ML-r²SCAN+rVV10 predicts that amorphous Ag30Si18Te46Se6 (remark: a learned potential made the glass) has a density (d) of 6.08 g/cc. ML-r²SCAN+rVV10 predicts that melt-quenched amorphous 57.6CaO·29.4SiO2·13P2O5 (remark: a learned potential made the glass) has a density (d) of 2.91 g/cc. ML-r²SCAN+rVV10 gives melt-quenched amorphous 71MgO·15GeO2·14WO3 (remark: a learned potential made the glass) a density (d) of 4.34 g/cc. ML-r²SCAN+rVV10 gives melt-quenched amorphous 67.5SiO2·20.5Y2O3·12CaO (remark: a learned potential made the glass) a density (d) of 3.50 g/cc. ML-r²SCAN+rVV10 gives melt-quenched amorphous Si0.6Mg0.27B0.13O0.542N0.749 (remark: a learned potential made the glass) a density (d) of 2.78 g/cc. ML-r²SCAN+rVV10 gives amorphous Zr48As33Ta19 oxide (remark: a learned potential made the glass) a density (d) of 5.45 g/cc. ML-r²SCAN+rVV10 gives amorphous Ir37La31Zr32 oxide (remark: a learned potential made the glass) a density (d) of 6.88 g/cc. ML-r2SCAN predicts that amorphous Fe47Nb28Si18B7 (remark: a learned potential made the glass) has a density (d) of 7.28 g/cc. ML-r²SCAN+rVV10 gives amorphous Sb11Ge4Se67Te18 (remark: a learned potential made the glass) a density (d) of 4.85 g/cc. ML-r²SCAN+rVV10 predicts that melt-quenched amorphous 38.9In2O3·40.3SnO2·20.8ZnO (remark: a learned potential made the glass) has a density (d) of 6.67 g/cc. ML-r²SCAN+rVV10 predicts that melt-quenched amorphous 72.4Al2O3·15.5CaO·12.1GeO2 (remark: a learned potential made the glass) has a density (d) of 3.27 g/cc. ML-r²SCAN+rVV10 gives melt-quenched amorphous 60HfO2·17.6Y2O3·22.4TiO2 (remark: a learned potential made the glass) a density (d) of 7.27 g/cc. ML-r²SCAN+rVV10 predicts that melt-quenched amorphous 64ZnO·24ZrO2·12MgO (remark: a learned potential made the glass) has a density (d) of 5.25 g/cc. ML-r²SCAN+rVV10 gives melt-quenched amorphous 56.6HfO2·15.6Al2O3·27.7SiO2 (remark: a learned potential made the glass) a density (d) of 6.24 g/cc. ML-r²SCAN+rVV10 gives melt-quenched amorphous 85HfO2·15MgO (remark: a learned potential made the glass) a density (d) of 8.91 g/cc. ML-r²SCAN+rVV10 gives amorphous Ni46Na31B15Zr8 oxide (remark: a learned potential made the glass) a density (d) of 3.97 g/cc.